Predictions of a model fitted to DFT for known or invented materials.

According to ML-r²SCAN, the (51-2) surface of Zr11FeIr5Os4 [Cm] has a surface energy γ of 2.23 J/m2.
At the ML-r²SCAN level, a (010)-oriented surface of NiInPaS$_3$ [Cmcm] shows a surface energy γ of 0.14 J/m2.
According to ML-r²SCAN+rVV10, a (20$\bar{1}$)-oriented surface of Tl$_2$PuSe$_3$ [C2/m] has a surface energy γ of 0.33 J/m2.
At the ML-r²SCAN level, a (110)-oriented surface of CrCuNi$_{11}$Pt$_{10}$ [P4/mmm] shows a surface energy γ of 2.08 J/m2.
According to ML-r²SCAN, a (010)-oriented surface of SrPuO$_3$ (strontium plutonate) [Pnma] has a surface energy γ of 1.07 J/m2.
According to ML-r²SCAN, a (101)-oriented surface of Mg$_2$PtAu [P4/mmm] has a surface energy γ of 1.25 J/m2.
According to ML-r²SCAN+rVV10, a (211)-oriented surface of Ag$_2$YBiS$_4$ [I$\bar{4}$2m] has a surface energy γ of 0.52 J/m2.
At the ML-r²SCAN level, the (101) surface of Y3Ru2 [I4/mmm] shows a surface energy γ of 1.37 J/m2.